ML estimates for known or invented materials (not simulated directly).

[ML-r²SCAN+rVV10] amorphous B76Ge15Li9 oxide (remark: a learned potential made the glass): elastic modulus = 35.3 GPa
[ML-r²SCAN] a-Ti0.52W0.43Co0.05 (remark: a learned potential made the glass; the modulus is about 15% above a fully relaxed glass's): elastic modulus = 123 GPa
[ML-r²SCAN+rVV10] amorphous Fe45Si44H11 at 2.448 g/cm³ (remark: a learned potential made the glass): elastic modulus = 188 GPa
[ML-r²SCAN] melt-quenched amorphous Au0.62B0.26Te0.12 (remark: a learned potential made the glass; the modulus is about 15% above a fully relaxed glass's): elastic modulus = 62 GPa
[ML-r²SCAN+rVV10] melt-quenched amorphous Hf0.37Zr0.26La0.22Al0.15Ox (remark: a learned potential made the glass): elastic modulus = 123 GPa
[ML-r²SCAN] a-Cu0.39Bi0.33In0.28 (remark: a learned potential made the glass; the modulus is about 15% above a fully relaxed glass's): elastic modulus = 42.7 GPa
[ML-r²SCAN+rVV10] melt-quenched amorphous C0.81H0.14Zr0.05 (mass density 2.959 g cm⁻³) (remark: a learned potential made the glass): elastic modulus = 559 GPa
[ML-r²SCAN] a-Fe0.58W0.32Hf0.1 (remark: a learned potential made the glass; the modulus is about 15% above a fully relaxed glass's): elastic modulus = 158 GPa
[ML-r²SCAN+rVV10] melt-quenched amorphous Ta0.52Sr0.33Si0.15Ox (remark: a learned potential made the glass): elastic modulus = 71 GPa
[ML-r²SCAN+rVV10] melt-quenched amorphous HfZrSiTiOx (Hf:Zr:Si:Ti = 42:29:15:14) (remark: a learned potential made the glass): elastic modulus = 126 GPa
[ML-r²SCAN+rVV10] melt-quenched amorphous silicon phosphorus calcium oxynitride (Si0.7P0.19Ca0.11O0.507N0.985) (remark: a learned potential made the glass): elastic modulus = 162 GPa
[ML-r²SCAN+rVV10] melt-quenched amorphous Hf0.61Nb0.19Ti0.11Al0.09Ox (remark: a learned potential made the glass): elastic modulus = 134 GPa
[ML-r²SCAN+rVV10] melt-quenched amorphous aluminum lanthanum hafnium oxynitride (Al0.58La0.22Hf0.2O1.105N0.33) (remark: a learned potential made the glass): elastic modulus = 128 GPa
[ML-r²SCAN+rVV10] amorphous Si83N6C11 at 2.336 g/cm³ (remark: a learned potential made the glass): elastic modulus = 129 GPa
[ML-r²SCAN+rVV10] melt-quenched amorphous Si0.63Al0.37Ox (remark: a learned potential made the glass): elastic modulus = 80 GPa
[ML-r²SCAN+rVV10] melt-quenched amorphous Se0.43Mg0.41Te0.16 (remark: a learned potential made the glass): elastic modulus = 38.6 GPa
[ML-r²SCAN+rVV10] melt-quenched amorphous Zn0.42In0.29Sn0.17Zr0.12Ox (remark: a learned potential made the glass): elastic modulus = 110 GPa
[ML-r²SCAN+rVV10] melt-quenched amorphous Si0.77Ca0.16P0.07Ox (remark: a learned potential made the glass): elastic modulus = 63 GPa
[ML-r²SCAN+rVV10] melt-quenched amorphous Hf0.89Ta0.06Si0.05Ox (remark: a learned potential made the glass): elastic modulus = 144 GPa
[ML-r²SCAN+rVV10] amorphous Hf50Ta26Al20Zr4 oxide (remark: a learned potential made the glass): elastic modulus = 135 GPa
[ML-r²SCAN+rVV10] melt-quenched amorphous Ni0.46Fe0.35Si0.1O0.09 (mass density 2.915 g cm⁻³) (remark: a learned potential made the glass): elastic modulus = 214 GPa
[ML-r²SCAN+rVV10] amorphous Hf52B43Ga5 oxide (remark: a learned potential made the glass): elastic modulus = 106 GPa
[ML-r²SCAN+rVV10] melt-quenched amorphous Nb0.75La0.16Al0.09Ox (remark: a learned potential made the glass): elastic modulus = 73 GPa
[ML-r²SCAN+rVV10] amorphous As12Ga14Hf11Te63 (remark: a learned potential made the glass): elastic modulus = 25.0 GPa
[ML-r²SCAN] melt-quenched amorphous P0.65Si0.2Ni0.15 (remark: a learned potential made the glass; the modulus is about 15% above a fully relaxed glass's): elastic modulus = 73 GPa
[ML-r²SCAN+rVV10] melt-quenched amorphous W0.67B0.33Ox (remark: a learned potential made the glass): elastic modulus = 36.5 GPa
[ML-r²SCAN+rVV10] amorphous Al65Ge23Ti12 oxide (remark: a learned potential made the glass): elastic modulus = 133 GPa
[ML-r²SCAN+rVV10] melt-quenched amorphous Ge0.43Si0.33Sb0.24 (remark: a learned potential made the glass): elastic modulus = 71 GPa
[ML-r²SCAN+rVV10] melt-quenched amorphous SiZrOx (Si:Zr = 62:38) (remark: a learned potential made the glass): elastic modulus = 76 GPa
[ML-r²SCAN+rVV10] melt-quenched amorphous In0.52Hf0.4W0.08Ox (remark: a learned potential made the glass): elastic modulus = 114 GPa
[ML-r²SCAN+rVV10] amorphous Ta55Ir45 oxide (remark: a learned potential made the glass): elastic modulus = 89 GPa
[ML-r²SCAN+rVV10] melt-quenched amorphous Ga0.52Zn0.48Ox (remark: a learned potential made the glass): elastic modulus = 98 GPa